Machine-learning estimates, not calculations

Formula  Symmetry  System  Functional  Result
beta-Ga2O3  C2/m  F–Lu complex (F_O–Lu_Ga)  estimated hybrid DFT (HSE06)  association energy (positive means attraction) for F_O⁺ + Lu_Ga⁰ ⇌ (F_O–Lu_Ga)⁺ 0.11 eV
wurtzite AlN  P63mc  Fe–Ni complex (Fe_Al–Ni_i)  ML-hybrid DFT (HSE06)  association energy (positive means attraction) for neutral pair from neutral constituents 0.69 eV
alpha-quartz SiO2  P3221  C–Ca complex (C_O–Ca_Si)  ML-hybrid DFT (HSE06)  association energy (positive means attraction) for neutral pair from neutral constituents 4.95 eV
InGaZnO4  P2/m  S on O's site next to interstitial K, an ordered alloy  surrogate hybrid DFT (HSE06)  association energy (positive means attraction) for Fermi level at the valence band maximum -1.12 eV
α-Al2O3  -  Ti–Fe complex (Ti_Al–Fe_i)  estimated hybrid DFT (HSE06)  association energy (positive means attraction) for Ti_Al⁺ + Fe_i³⁺ ⇌ (Ti_Al–Fe_i)⁴⁺ -1.31 eV
wurtzite GaN  P63mc  Ag–Be complex (Ag_Ga–Be_i)  surrogate hybrid DFT (HSE06)  association energy (positive means attraction) for Ag_Ga⁻ + Be_i²⁺ ⇌ (Ag_Ga–Be_i)⁺ 1.91 eV
4H-SiC  P63mc  N on C's site next to Pd on Si's site  estimated hybrid DFT (HSE06)  association energy (positive means attraction) for N_C⁺ + Pd_Si⁻ ⇌ (N_C–Pd_Si)⁰ 1.16 eV
c-In2O3  -  Zn–C complex (Zn_In–C_i)  ML-estimated hybrid DFT (HSE06)  association energy (positive means attraction) for Zn_In⁻ + C_i⁴⁺ ⇌ (Zn_In–C_i)³⁺ 3.08 eV
zinc-blende BN  -  Br–Ge complex (Br_N–Ge_B)  ML-predicted hybrid DFT (HSE06)  association energy (positive means attraction) for Br_N⁰ + Ge_B⁺ ⇌ (Br_N–Ge_B)⁺ 1.43 eV
hexagonal La2O3  P-3m1  Cd–Be complex (Cd_La–Be_i)  ML-hybrid DFT (HSE06)  association energy (positive means attraction) for neutral pair from neutral constituents 3.34 eV
c-Si  -  defect pair of a substitutional Sb dopant and vanadium at an interstitial site  ML-estimated hybrid DFT (HSE06)  association energy (positive means attraction) for Fermi level at the conduction band minimum 0.34 eV
ferroelectric orthorhombic HfO2  -  Nb–W complex (Nb_Hf–W_Hf)  surrogate hybrid DFT (HSE06)  association energy (positive means attraction) for Nb_Hf⁻ + W_Hf⁻ ⇌ (Nb_Hf–W_Hf)²⁻ 0.12 eV
2H-MoS2  -  Nb–Na complex (Nb_Mo–Na_i)  ML-predicted hybrid DFT (HSE06)  association energy (positive means attraction) for Fermi level at the conduction band minimum 0.38 eV
zinc-blende InP  F-43m  N–vacancy complex (N_P–V_In)  surrogate hybrid DFT (HSE06)  association energy (positive means attraction) for N_P⁰ + V_In²⁻ ⇌ (N_P–V_In)²⁻ 0.39 eV
β-Si3N4  P63/m  Ca–Sn complex (Ca_Si–Sn_Si)  ML-estimated hybrid DFT (HSE06)  association energy (positive means attraction) for Ca_Si⁰ + Sn_Si⁰ ⇌ (Ca_Si–Sn_Si)⁰ 0.37 eV
baddeleyite (ZrO2)  -  Zn–Zn complex (Zn_Zr–Zn_Zr)  estimated hybrid DFT (HSE06)  association energy (positive means attraction) for Zn_Zr⁻ + Zn_Zr⁰ ⇌ (Zn_Zr–Zn_Zr)⁻ 1.29 eV